Machine-learning estimates, not calculations

surrogate r2SCAN+rVV10 run on fcc Pd(110)/fluorite-type RaF2(111) (remark: this method failed a lab check: work of separation) finished: ideal work of separation (W_sep) = 1.51 J/m^2
surrogate r2SCAN+rVV10 run on InSe(0001) [P6_3/mmc]/orthorhombic MgTe2O5(010) finished: ideal work of separation (W_sep) = 0.25 J/m^2
surrogate r2SCAN+rVV10 run on Ca(001)–ZrO2(111) (baddeleyite type) interface (remark: this method failed a lab check: a work of adhesion's change between two substrates) finished: separation work = 1.13 J/m^2
surrogate r2SCAN+rVV10 run on rhombohedral MoB2(10-11)/hexagonal Ti(10-10) finished: ideal work of separation (W_sep) = 6.05 J/m^2
surrogate r2SCAN+rVV10 run on cubic ScAs(100)/cubic K2Se(110) (remark: this method failed a lab check: work of separation) finished: ideal work of separation (W_sep) = 0.54 J/m^2
surrogate r2SCAN+rVV10 run on Na(110)–CrB-type YSi(111) interface (remark: this method has passed no lab check, and failed one on pairs that react) finished: separation work = 0.83 J/m^2
surrogate r2SCAN+rVV10 run on Fd-3m ZrMo2(111) on P-62m Pd2Si(0001) finished: ideal work of separation (W_sep) = 4.09 J/m^2
surrogate r2SCAN+rVV10 run on P63/mmc Tc(0001) on Fm-3m Rb2Te(111) (remark: this method failed a lab check: work of separation) finished: ideal work of separation (W_sep) = 0.88 J/m^2
surrogate r2SCAN+rVV10 run on Pd(001)–anti-anatase-type Mo2N(001) interface (remark: this method has passed no lab check, and failed one on pairs that react) finished: separation work = 3.73 J/m^2
surrogate r2SCAN+rVV10 run on Fm-3m Yb(100) on Fm-3m YSe(100) finished: ideal work of separation (W_sep) = 0.97 J/m^2
surrogate r2SCAN+rVV10 run on cubic BaMoO3(110)/cubic CuBr(110) (remark: this method failed a lab check: work of separation) finished: ideal work of separation (W_sep) = 0.93 J/m^2
surrogate r2SCAN+rVV10 run on Ru(0001)–Mo-terminated CuAl2-type Mo2B(001) interface (remark: this method has passed no lab check, and failed one on pairs that react) finished: separation work = 5.69 J/m^2
surrogate r2SCAN+rVV10 run on Fd-3m LiZn(111) on R-3m PtCoO2(0001) finished: ideal work of separation (W_sep) = 4.21 J/m^2
surrogate r2SCAN+rVV10 run on hexagonal Zr(10-10)/cubic LaSb(100) finished: ideal work of separation (W_sep) = 2.02 J/m^2
surrogate r2SCAN+rVV10 run on Sb(0001)–rutile-type OsO2(110) interface (remark: this method has passed no lab check, and failed one on pairs that react) finished: separation work = 1 J/m^2
surrogate r2SCAN+rVV10 run on Pb(111)–rhombohedral perovskite-type LaAlO3(11−20) interface (remark: this method failed a lab check: a work of adhesion's change between two substrates) finished: separation work = 0.48 J/m^2